Properties predicted by machine learning for possibly hypothetical materials.

ML-hybrid DFT (HSE06) gives KNaHfCl6 [#163] a predicted band gap of 5.86 eV.
ML-DFT (PBEsol) gives NaLuGe [#194] an intrinsic resistivity at 300 K of 70 uOhm cm.
ML-DFT (r2SCAN) gives Li2BiSe3 [#2] a predicted band gap of 1.09 eV.
ML-DFT (r2SCAN) gives SrEuCl2F2 [#99] a hole effective mass of 48 mₑ.
ML-hybrid DFT (HSE06) gives Rb12SrHg11Sb12Se36 [#8] a predicted band gap of 1.75 eV.
ML-DFT (r2SCAN) predicts that a (1 0 0)-oriented Rb2Si2Se5 surface [#198] has a valence band maximum below the vacuum level of 5.04 eV.
ML-DFT (r2SCAN) gives AgCu7Ge8O8N8 [#8] a B0 of 91 GPa.
ML-DD-RSH-CAM predicts that F at the O position in RbLi4NbO5 [#2] (remark: further charges may be stable) has an acceptor level (1-/0) above Ev of 6.42 eV.
ML-r2SCAN+rVV10 gives PdS6Br2 [#2] (at 300 K) an isotope-pure lattice thermal conductivity (LTC) of 1.37 W m⁻¹ K⁻¹.
ML-DFT (r2SCAN) predicts that YTh3Ir2 [Cmcm] has an intrinsic resistivity at 300 K of 73 uOhm cm.
ML-r2SCAN+rVV10 predicts that Ni3Te4 [Fd-3m] has a B0 of 83 GPa.
ML-r2SCAN+rVV10 predicts that CuAu(101) on Ga2O3(010) (β-gallia structure) (remark: this method failed a lab check) has a work of separation of 1.45 J m-2.
ML-r2SCAN+rVV10 gives a (2 1 1)-oriented (NH4)2PtBr6 surface [#225] a valence band maximum below the vacuum level of 6.34 eV.
ML-GW (G0W0 from HSE06) predicts that LaRhO3 [#62] has a predicted band gap of 2.08 eV.
ML-DFT (r2SCAN) predicts that ScIr on 4H-SiC(0001) has a specific interfacial energy of 1.71 J m-2.
ML-DFT (r2SCAN) predicts that tungsten containing dissolved cadmium at 900 kelvin has a Gibbs energy of GB segregation of -1.41 eV.
ML-DFT (r2SCAN) predicts that Ba8SmPaPb6O24 [C2221] has an ion-clamped dielectric constant of 5.00.
ML-r2SCANh gives CaMn2As2 [#139] a predicted band gap of 1.07 eV.
ML-r2SCAN with hybrid band edges, after melting in r2SCAN predicts that the interface between a-La0.7Si0.3O1.65 and silicon (remark: this method failed a lab check) has a ΔEc (insulator relative to the semiconductor) of 2.29 eV.
ML-DFT (r2SCAN) predicts that the (11-1) surface of TbSbO4 [P2/c] has a γ_surf of 1.14 J m-2.
ML-r2SCAN with HSE06 band edges gives a Se antisite on the As site in GaGeAsSe [#186] (in the growth that favours it most) (remark: further charges may be stable) a formation energy for EF in the middle of the band gap of 0.93 eV.
an ML model of a dielectric-dependent hybrid+SOC gives the sodium tantalate/LaSc0.25Al0.75O3 heterojunction, (001) orientation, at the in-plane lattice constant of SrTiO3 (remark: this method failed a lab check) a valence band discontinuity ΔEv (positive if higher in the first layer) of -0.26 eV.
ML-r2SCAN on a learned potential's paths predicts that Lu migration by the vacancy mechanism in Lu2Ti2S7 [Fd-3m] (charge: 3, path: the easiest) has an activation barrier for hopping of 1.28 eV.
ML-r2SCAN+U gives Ag2TeO3 [P21/c] an E_form of -0.70 eV/atom.